# Machine-learning estimates for possibly hypothetical materials

crystal  functional  remark  work of separation [J/m²]
two-layer LiAlAs$_2$S$_6$  ML-r2SCAN+rVV10  this method failed a lab check  0.243
two-layer TaFeTe$_3$  ML-r2SCAN+rVV10  this method failed a lab check  0.334
two-layer La$_2$Te$_2$S  ML-r2SCAN+rVV10  this method failed a lab check  0.290
two-layer MnTe  ML-r2SCAN+rVV10  this method failed a lab check  0.318
two-layer BiBr$_3$  ML-r2SCAN+rVV10  this method failed a lab check  0.179
two-layer CrBr$_3$  ML-r2SCAN+rVV10  this method failed a lab check  0.202
two-layer Li$_2$MoS$_4$  ML-r2SCAN+rVV10  this method failed a lab check  0.193
two-layer KMn$_2$O$_4$F$_7$  ML-r2SCAN+rVV10  this method failed a lab check  0.263
bilayer Al2Ge2O5(OH)4 (group 1)  ML-r2SCAN+rVV10  this method failed a lab check  0.402
two-layer MgCl$_2$  ML-r2SCAN+rVV10  this method failed a lab check  0.168
two-layer LaOI  ML-r2SCAN+rVV10  this method failed a lab check  0.257
two-layer PtTe  ML-r2SCAN+rVV10  this method failed a lab check  0.712
two-layer GeCrTe$_4$  ML-r2SCAN+rVV10  this method failed a lab check  0.396
two-layer Sr$_2$K$_2$Se$_5$  ML-r2SCAN+rVV10  this method failed a lab check  0.291
two-layer Mn$_3$Te$_4$  ML-r2SCAN+rVV10  this method failed a lab check  0.505
two-layer IrNiTe$_4$  ML-r2SCAN+rVV10  this method failed a lab check  0.747
two-layer TiGeSe  ML-r2SCAN+rVV10  this method failed a lab check  0.465
bilayer SiP  ML-r2SCAN+rVV10  this method failed a lab check  0.255
two-layer Sb$_2$Te$_6$Br  ML-r2SCAN+rVV10  this method failed a lab check  0.347
two-layer LiTi$_2$O$_4$(OH)  ML-r2SCAN+rVV10  this method failed a lab check  0.483
two-layer Ta$_2$SiAsTe$_2$  ML-r2SCAN+rVV10  this method failed a lab check  0.393
two-layer SnPSe$_3$  ML-r2SCAN+rVV10  this method failed a lab check  0.260
two-layer La$_2$PCl$_2$  ML-r2SCAN+rVV10  this method failed a lab check  0.212
two-layer TaFeSe$_3$  ML-r2SCAN+rVV10  this method failed a lab check  0.314
two-layer ZrSSe  ML-r2SCAN+rVV10  this method failed a lab check  0.279
two-layer SnBi$_2$Se$_4$  ML-r2SCAN+rVV10  this method failed a lab check  0.297
two-layer MnSb$_2$F$_{12}$  ML-r2SCAN+rVV10  this method failed a lab check  0.279
two-layer NbInS$_4$  ML-r2SCAN+rVV10  this method failed a lab check  0.289
two-layer VIrTe$_4$  ML-r2SCAN+rVV10  this method failed a lab check  0.413
two-layer Nb$_2$PtSe$_6$  ML-r2SCAN+rVV10  this method failed a lab check  0.354
two-layer Cu$_2$Te  ML-r2SCAN+rVV10  this method failed a lab check  0.373
bilayer LuSe3  ML-r2SCAN+rVV10  this method failed a lab check  0.385